amorphous Si14S86 | ML-HSE06 (remark: a learned potential made the glass) | estimated gap without tail states: 3.4 eV